Estimated by a model fitted to DFT

ML-predicted HSE06 hybrid DFT gives a defect pair of the vanadium interstitial and substitutional P in diamond cubic silicon (#227) (remark: shallow levels aren't counted) a transition level above valence band (+2/+1) of 0.49 eV.

surrogate HSE06 hybrid DFT gives a nearest-neighbor Li_i–Y_Ti pair in rutile titanium dioxide (#136) (remark: shallow levels aren't counted) a transition level above valence band (+1/0) of 0.38 eV.

surrogate HSE06 hybrid DFT gives Sn on Zn's site next to interstitial Zn in wurtzite ZnO (P63mc) (remark: shallow levels aren't counted) a transition level above valence band (+4/+2) of 1.45 eV.

surrogate HSE06 hybrid DFT gives vacancy-assisted diffusion of substitutional W on Zn sites in zincblende zinc telluride (q = +2) a migration barrier of 1.85 eV.

ML-estimated HSE06 hybrid DFT gives a nearest-neighbor Ni_i–Fe_Mo pair in 2H-molybdenum disulfide (#194) a binding energy (positive if they attract) (Fe_Mo(0) + Ni_i(0) → Fe_Mo–Ni_i(0)) of 0.07 eV.

surrogate HSE06 hybrid DFT predicts that a nearest-neighbor F_i–W_Zr pair in baddeleyite (zirconia) has a binding energy (positive if they attract) (between neutral defects) of 2.6 eV.

estimated HSE06 hybrid DFT predicts that a nearest-neighbor Ga_As–C_Ga pair in zincblende gallium arsenide has a binding energy (positive if they attract) (C_Ga(+1) + Ga_As(0) → C_Ga–Ga_As(+1)) of 1.22 eV.

ML-HSE06 hybrid DFT gives a defect pair of the vanadium interstitial and the F interstitial in zincblende gallium phosphide (#216) (remark: shallow levels aren't counted) a transition level above valence band (0/-1) of 2.09 eV.

estimated HSE06 hybrid DFT predicts that a nearest-neighbor H_i–Sc_Si pair in 4H-silicon carbide has a binding energy (positive if they attract) (Sc_Si(-1) + H_i(+1) → Sc_Si–H_i(0)) of 1.69 eV.

estimated HSE06 hybrid DFT gives a nearest-neighbor Zr_Ce–Hf_Ce pair in ceria (CeO2) a binding energy (positive if they attract) (between neutral defects) of 0.22 eV.

ML-HSE06 hybrid DFT predicts that a nearest-neighbor Be_In–Ba_In pair in bixbyite indium oxide (remark: shallow levels aren't counted) has a transition level above valence band (+1/0) of 0.77 eV.

ML-HSE06 hybrid DFT predicts that Zr migration by the interstitial mechanism in Si3N4 (P63/m) (β-phase, charge 0) has a migration barrier of 0.54 eV.

ML-HSE06 hybrid DFT gives a nearest-neighbor F_i–Ca_Al pair in α-alumina (#167) (remark: shallow levels aren't counted) a transition level above valence band (+1/0) of 0.57 eV.

estimated HSE06 hybrid DFT gives B on In's site next to a vacancy of Zn in InGaZnO4 (P2/m) (an ordered alloy) a binding energy (positive if they attract) (Fermi level at mid-gap) of 0.31 eV.

estimated HSE06 hybrid DFT gives a nearest-neighbor F_As–As_B pair in c-boron arsenide a binding energy (positive if they attract) (Fermi level at the valence band's top) of 0.75 eV.

ML-estimated HSE06 hybrid DFT gives As on O's site next to Sn on Si's site in alpha-quartz SiO2 (P3221) a binding energy (positive if they attract) (between neutral defects) of 0.85 eV.